# Estimates from a network trained on simulations

[ML-DFT (r2SCAN)] Sr2Au5Cu5 (Pmmm): elastic modulus c44 = 35 GPa
[ML-r²SCAN+U] BaCd₄ThO₇ (P1): elastic modulus c44 = 32 GPa
[ML-DFT (r2SCAN)] HfBC (Pmn21): elastic modulus c44 = 158 GPa
[ML-DFT (r2SCAN)] Mg2NbGe2 (C2/m): elastic modulus c44 = 42 GPa
[ML-r²SCAN+rVV10] La₃HfAs₄ (Cmmm): elastic modulus c44 = 52 GPa
[ML-DFT (r2SCAN)] NbV₃N₂Sn₂ (P3̄m1): elastic modulus c44 = 72 GPa
[ML-r²SCAN+U] KVAs2O7 (P21/c): elastic modulus c44 = 35 GPa
[ML-DFT (r2SCAN)] Pt₄MgAu₅ (P4/mmm): elastic modulus c44 = 54 GPa
[ML-DFT (r2SCAN)] Hf₃Ta₃N (Fd3̄m): elastic modulus c44 = 67 GPa
[ML-DFT (r2SCAN)] Ti₂Al₆GeMo₂Ir (P2/m): elastic modulus c44 = 87 GPa
[ML-DFT (r2SCAN)] ZrPt₂Bi₄ (C2/m): elastic modulus c44 = 28 GPa
[ML-DFT (r2SCAN)] BaSrNpO₄ (P4̄m2): elastic modulus c44 = 33 GPa